props['NaTe₂As']['ML-estimated band gap energy'] = '0.9 eV'
props['Co₀.₀₆Ni₀.₉₄I₂ [R3̄m]']['ML-estimated band gap energy'] = '2.4 eV'